# Learned estimates of DFT results for real and hypothetical materials (not first-principles results)

With ML-DFT-r2SCAN, we obtain for BaZrF6 (Fm-3m) a conduction-band effective mass of 2.9 m_0. Calculations on monoclinic SrScO2 (C2/m, monoclinic) with ML-DFT-HSE06 yield an electronic contribution to the dielectric constant of 6.01. With ML-DFT-r2SCAN, we obtain for a neutral Te vacancy in SrYAuTe2S (Cmcm) (Te-rich) a formation enthalpy of 1.74 eV. Calculations on Mg3La on GaN(000-1) with ML-r²SCAN with HSE06 band edges (remark: this method failed a lab check) yield a barrier height ΦBn of 0.28 eV.